None of the values below was calculated or measured; each is a machine-learned estimate of what the named method would yield. Some random noise has been added.

If you need the segregation energy (best interface site versus semiconductor bulk, negative values favour pile-up) for the NiGe (MnP type)/Si(110) interface with interstitial S (remark: an idealized interface), ML-r²SCAN gives -1.9 eV.
If ML-r²SCAN is used for one N atom in an interstitial position at the Si(110) face beneath a layer of V (remark: an idealized interface), the resulting interfacial segregation energy (energy at the preferred interface site, taking the semiconductor interior as zero) is -2.31 eV.
Note that the ML-r²SCAN interfacial dopant segregation energy for the Mo interstitial at the Si(100) face beneath a layer of Pd₂As (remark: an idealized interface) is -1.72 eV.
For an interface between Ca₅Ge₃ and Si(110) containing interstitial W (remark: an idealized interface), the segregation energy (energy change on moving the dopant from inside the semiconductor to its most stable interface site) at the ML-r²SCAN level of theory is -1.31 eV.
For an interstitial Hf atom sitting between the Ca (fcc) film and the SiGe(100) surface (remark: an idealized interface), we find the ML-r²SCAN dopant segregation energy (best interface site relative to the semiconductor interior, negative if the interface is preferred) to be about -1.2 eV.
Within ML-r²SCAN, the interface segregation energy for the S interstitial at the boundary between Si(100) and a film of ScNiSi (remark: an idealized interface) comes to about -3.6 eV.
In the case of one C atom in place of a host Si atom at the interface of Eu on SiGe(100) (remark: an idealized interface), the segregation energy (energy change on moving the dopant from inside the semiconductor to its most stable interface site) from ML-r²SCAN is -1.61 eV.
The entry for the Zr interstitial located at the Si(110)/Hf₂Cu boundary (remark: an idealized interface) records the ML-r²SCAN segregation energy per dopant atom as -1.95 eV.
This section concerns a single Ru interstitial at the interface between Ni₂Ge (Co2Si type) and Ge(100) (remark: an idealized interface), whose best-site segregation energy (interface minus semiconductor interior) in ML-r²SCAN is -3.19 eV.
Applied to substitutional As on the Si site located at the SiGe(110)/TaB boundary (remark: an idealized interface), ML-r²SCAN gives the dopant segregation energy (positive if the dopant prefers the semiconductor interior to every interface site) as about -0.94 eV.
